Estimates for ideal, clean interfaces

formula  method  remark  W_sep [J/m^2]
HfH2 (101) (I4/mmm) deposited on CdS (10-10) (P6_3mc)  ML-r²SCAN+rVV10  this method failed a lab check: work of separation  1.05
AgScO2 (01-12) (R-3m) deposited on RbLaSe2 (10-14) (R-3m)  ML-r²SCAN+rVV10  -  0.68
NbRu (101) (P4/mmm) deposited on TiO2 (100) (P4_2/mnm)  ML-r²SCAN+rVV10  this method failed a lab check: work of separation  2.78
Cu6Sn5 (001) (C2/c) deposited on Nb (110) (Im-3m)  ML-r²SCAN+rVV10  -  3.13
Be (10-11) (P6_3/mmc) deposited on La2O2Te (103) (I4/mmm)  ML-r²SCAN+rVV10  this method failed a lab check: work of separation  1.16
C2/c Cu6Sn5(100) on Fm-3m ZrO2(110)  ML-r²SCAN+rVV10  this method failed a lab check: work of separation  0.88
CrO2 (110) (P4_2/mnm) deposited on CaCd2As2 (0001) (P-3m1)  ML-r²SCAN+rVV10  this method failed a lab check: work of separation  1.09
Lu (10-10) (P6_3/mmc) deposited on ZrTe3 (001) (P2_1/m)  ML-r²SCAN+rVV10  -  2.2
Bi2Ir2O7 (100) (Fd-3m) deposited on Ni3Si (100) (Pm-3m)  ML-r²SCAN+rVV10  -  2.06
Cmcm LaRh(010) on Fm-3m KF(100)  ML-r²SCAN+rVV10  this method failed a lab check: work of separation  0.32
Im-3m Li(100) on Cmcm Gd3NbO7(111)  ML-r²SCAN+rVV10  this method failed a lab check: work of separation  1.71
MgTiO3 (0001) with an Au (111) overlayer  ML-r²SCAN+rVV10  this method failed a lab check: a work of adhesion's change between two substrates  0.76
Re-terminated ReB2 (0001) with a Fe (110) overlayer  ML-r²SCAN+rVV10  this method has passed no lab check, and failed one on pairs that react  5.41
SrN6 (011) (Fddd) deposited on SiB3 (010) (Imma)  ML-r²SCAN+rVV10  -  1.46
PtCoO2 (11-20) (R-3m) deposited on IrGe4 (10-11) (P3_121)  ML-r²SCAN+rVV10  -  2.23
ZrTe (10-11) (P-6m2) deposited on Fe (110) (Im-3m)  ML-r²SCAN+rVV10  -  2.95